Formula & Symmetry & System & Functional & Result \\
\hline
CuSn3 & I4/mmm & (112) surface & an ML model of the study of adsorption in HSE06 (starting from r2SCAN's structures) & adsorption energy of H by HSE06 0.31 eV \\
SnIr$_3$Cu$_2$Ni$_2$ & I$\bar{4}$2d & (110) surface plane & ML-RPBE & adsorption energy of N by RPBE -0.24 eV \\
Ca$_2$GeO$_4$ & Pbam & (130) surface plane & an ML model of the study of adsorption in HSE06+D4 (starting from r2SCAN+rVV10's structures) & adsorption energy of H by HSE06+D4 0.36 eV \\
CuPt$_4$Sb$_3$ & C2/m & (001) surface plane & ML-RPBE & adsorption energy of OH by RPBE 0.58 eV \\
Hf$_4$P & Pm$\bar{3}$m & (110) surface plane & ML-RPBE & adsorption energy of H by RPBE -0.89 eV \\
ZnMg$_2$Ca$_2$O$_5$ & Immm & (010) surface plane & ML-RPBE & adsorption energy of H by RPBE 0.83 eV \\
SnInSiSb & P4/nmm & (101) surface plane & ML-RPBE & adsorption energy of C by RPBE 3.52 eV \\
Al$_9$Ir$_2$Co & P6$_3$/mmc & (0001) surface plane & ML-r2SCAN & adsorption energy of H by r2SCAN -0.63 eV \\